## MgSnAsP (Cc, no. 9), Mg_Sn–Sn_Mg double antisite, charge: 0
ML-DFT-r2SCAN results
energy to exchange two nearby atoms: 1.17 eV

## SnO (Pnma, no. 62), O_Sn–Sn_O double antisite, charge: 0
ML-r2SCAN+rVV10 results
energy to exchange two nearby atoms: 6.07 eV

## MgAl₉Cd₃SnSb₁₇ (I4̄2d, no. 122), Sn_Mg–Mg_Sn double antisite, charge: 0
ML-r2SCAN+rVV10 results
energy to exchange two nearby atoms: 0.39 eV

## CaRh₂B₂ (Fddd, no. 70), B_Rh–Rh_B double antisite, charge: 0
ML-DFT-r2SCAN results
energy to exchange two nearby atoms: 2.93 eV

## monoclinic SrAl₂O₄, Al_Sr–Sr_Al double antisite, charge: 0
ML-DFT-r2SCAN results
energy to exchange two nearby atoms: 4.74 eV

## BaNi₂Si₂ (I4/mmm, no. 139), Ni_Si–Si_Ni double antisite, charge: 0
ML-DFT-r2SCAN results
energy to exchange two nearby atoms: 1.95 eV

## YOS (I4/mmm, no. 139), O_S–S_O double antisite, charge: 0
ML-DFT-r2SCAN results
energy to exchange two nearby atoms: 3.64 eV

## Dy3Al5O12 (Ia-3d), Al and Dy on each other's sites, charge: 0
ML-DFT-r2SCAN results
energy to exchange two nearby atoms: 3.61 eV